Predictions of a model fitted to DFT for real and hypothetical materials (not calculations)

ML-DFT-r2SCAN run on amorphous W–Ga–Al–Zn–O (11.6 at.% W, 8.5 at.% Ga, 8.2 at.% Al, 5.8 at.% Zn and 65.8 at.% O) (remark: a learned potential made the glass) finished: static dielectric constant = 10